Estimates for ideal, clean interfaces

P63/mmc Zn (0001) on a Pnma AlO2H (100) substrate / ML-r2SCAN+rVV10 (remark: this method failed a lab check: work of separation) / ideal work of separation (W_sep) 0.3 J m-2
P6/mmm CoSn (10-10) on a Cmcm YGe3 (001) substrate / ML-r2SCAN+rVV10 / ideal work of separation (W_sep) 2.35 J m-2
Pm-3m Ba3SnO (110) on a Pnna SnWO4 (010) substrate / ML-r2SCAN+rVV10 (remark: this method failed a lab check: work of separation) / ideal work of separation (W_sep) 1.35 J m-2
P63/mmc Ru (0001) on a Fdd2 PtF4 (100) substrate / ML-r2SCAN+rVV10 (remark: this method failed a lab check: work of separation) / ideal work of separation (W_sep) 2.13 J m-2
Pbca PdSe2 (001) on an Amm2 KNbO3 (010) substrate / ML-r2SCAN+rVV10 / ideal work of separation (W_sep) 0.36 J m-2
Pmmn RuB2 (001) on a Fd-3m ScNi2 (110) substrate / ML-r2SCAN+rVV10 / ideal work of separation (W_sep) 4.74 J m-2
P63/mmc Ru (0001) on a P3121 GaPO4 (10-10) substrate / ML-r2SCAN+rVV10 (remark: this method failed a lab check: work of separation) / ideal work of separation (W_sep) 1.23 J m-2
P-6m2 NbN (10-10) on an Ia-3 Ho2O3 (110) substrate / ML-r2SCAN+rVV10 (remark: this method failed a lab check: work of separation) / ideal work of separation (W_sep) 1.41 J m-2
P4/nmm BaHI (001) on an Aea2 Si2CN4 (100) substrate / ML-r2SCAN+rVV10 / ideal work of separation (W_sep) 0.29 J m-2
Fm-3m NdTe(100) on Cc Cu2GeS3(010) / ML-r2SCAN+rVV10 (remark: this method failed a lab check: work of separation) / ideal work of separation (W_sep) 1.23 J m-2
Fm-3m CdF2 (110) on an I41/a BaWO4 (001) substrate / ML-r2SCAN+rVV10 / ideal work of separation (W_sep) 0.79 J m-2
Sr(111) on Nb2O5(111) (B-type pentoxide structure) / ML-r2SCAN+rVV10 (remark: this method failed a lab check: a work of adhesion's change between two substrates) / separation work 1.86 J m-2
P3121 IrGe4 (0001) on a P6422 TaSi2 (0001) substrate / ML-r2SCAN+rVV10 / ideal work of separation (W_sep) 2.97 J m-2
Cmcm YSi (111) on a P212121 Ag2SiO3 (001) substrate / ML-r2SCAN+rVV10 (remark: this method failed a lab check: work of separation) / ideal work of separation (W_sep) 2.32 J m-2
Pm-3m LuMg (111) on a P42/nmc ZrO2 (100) substrate / ML-r2SCAN+rVV10 (remark: this method failed a lab check: work of separation) / ideal work of separation (W_sep) 1.97 J m-2
P6222 TaGe2 (10-11) on an I4/mmm HfH2 (112) substrate / ML-r2SCAN+rVV10 / ideal work of separation (W_sep) 2.59 J m-2
Cmcm CaTi2O4 (010) on a Pm-3m Po (100) substrate / ML-r2SCAN+rVV10 / ideal work of separation (W_sep) 1.4 J m-2
P4/nmm ZrSiS (001) on a P42/nmc ZrO2 (100) substrate / ML-r2SCAN+rVV10 (remark: this method failed a lab check: work of separation) / ideal work of separation (W_sep) 0.8 J m-2
Im-3m Fe (100) on a Pnma NiSi (111) substrate / ML-r2SCAN+rVV10 / ideal work of separation (W_sep) 4.36 J m-2
Fd-3m Ge (111) on a Cmce LaOS (110) substrate / ML-r2SCAN+rVV10 / ideal work of separation (W_sep) 0.95 J m-2
Pmmn Cu3Sn (001) on a Pmc21 AlInN2 (010) [wurtzite (10-10)] substrate / ML-r2SCAN+rVV10 (remark: this method failed a lab check: work of separation) / ideal work of separation (W_sep) 1.87 J m-2
I4/mcm CuAl2 (101) on a P63/mmc Re (0001) substrate / ML-r2SCAN+rVV10 / ideal work of separation (W_sep) 4.03 J m-2
P21 Te2O5 (100) on a P4/nmm LaCuOSe (101) substrate / ML-r2SCAN+rVV10 / ideal work of separation (W_sep) 1.21 J m-2
Pmc21 AlInN2 (110) [wurtzite (10-10)] on a P42/mnm SnO2 (110) substrate / ML-r2SCAN+rVV10 / ideal work of separation (W_sep) 1.43 J m-2
Pm-3m KMgH3(110) on R-3m BaSiF6(11-20) / ML-r2SCAN+rVV10 / ideal work of separation (W_sep) 0.41 J m-2
P63/mmc NbSe2 (0001) on a Fd-3m YNi2 (100) substrate / ML-r2SCAN+rVV10 / ideal work of separation (W_sep) 2.18 J m-2
Fe (110) on Mo2B (101) (CuAl2 type) / ML-r2SCAN+rVV10 (remark: this method has passed no lab check, and failed one on pairs that react) / separation work 4.69 J m-2
R-3m HgIn(01-12) on P-6m2 WC(11-20) / ML-r2SCAN+rVV10 / ideal work of separation (W_sep) 2.31 J m-2
Pm-3m ZrRh3 (111) on a R-3m AgScO2 (0001) substrate / ML-r2SCAN+rVV10 (remark: this method failed a lab check: work of separation) / ideal work of separation (W_sep) 2 J m-2
Pm-3m TmIn3 (100) on a P-4m2 CdZnTe2 (100) [zincblende (110)] substrate / ML-r2SCAN+rVV10 (remark: this method failed a lab check: work of separation) / ideal work of separation (W_sep) 0.95 J m-2
P-6m2 WC(10-11) on R-3m LiRhO2(10-14) / ML-r2SCAN+rVV10 (remark: this method failed a lab check: work of separation) / ideal work of separation (W_sep) 3.35 J m-2
Fm-3m Tl2PtCl6(100) on Pn-3m SiC2N4(100) / ML-r2SCAN+rVV10 / ideal work of separation (W_sep) 0.83 J m-2